# Learned estimates of DFT results for real and hypothetical materials (not first-principles results)

ML-r²SCAN gives Y3PdGa12 (space group P4/mmm) a ΔHf of -0.48 eV per atom.

ML-r²SCAN predicts that SrPdMg2Al (space group Imm2) has a ΔHf of -0.37 eV per atom.